Estimates for ideal, clean interfaces

tin monoxide (001)/calcium titanate (010) stack by ML-r2SCAN+rVV10 -> work of separation 0.46 J/m²
Pt₃Sn (111)/dimolybdenum carbide (101) by ML-r2SCAN+rVV10 (remark: this method has passed no lab check, and failed one on pairs that react) -> work of separation 3.58 J/m²
Pd₄Se (100)/PrCd (100) stack by ML-r2SCAN+rVV10 -> work of separation 4.15 J/m²
silver subfluoride (01-11)/ditantalum silicide (101) stack by ML-r2SCAN+rVV10 -> work of separation 2.5 J/m²
YCuO₂ (11-20)/barium orthostannate (001) stack by ML-r2SCAN+rVV10 -> work of separation 1.28 J/m²
tellurium (10-10)/Ca₄P₂O (001) stack by ML-r2SCAN+rVV10 -> work of separation 0.87 J/m²
P63/mmc Hf2S(10-10) on P-3m1 Ni2In3(0001) by ML-r2SCAN+rVV10 -> work of separation 2.07 J/m²
scandium monogermanide (111)/NdPt₂ (110) stack by ML-r2SCAN+rVV10 -> work of separation 2.82 J/m²